Estimates, from a fitted model

# ML-estimated lattice thermal conductivity [W/(m K)]; ML-estimated thermal conductivity k [W/(m K)]; ML-estimated bulk modulus [GPa]; ML-estimated energy of formation [eV/atom]
Ta0.5589V0.2511CoSb, 3.00 3.30 140 -0.30
ZrCo0.92Ir0.08Sb, 10.6 12.9 140 -0.81
BaPdGe2.9Sn0.1, 2.30 23.9 72 -0.60
Nd1 Pd1 Si1, 3.08 6.6 110 -0.99
Ni0.0024As2Ir0.03Ru0.89Pt0.0776, 8.7 8.6 160 -0.40
Cu0.007Ni0.003Bi2Te2O, 0.76 0.76 45 -0.51
Cu1 Na2 Sb1, 1.17 1.72 28 -0.33
GdCd2Bi2, 1.69 4.93 46 -0.41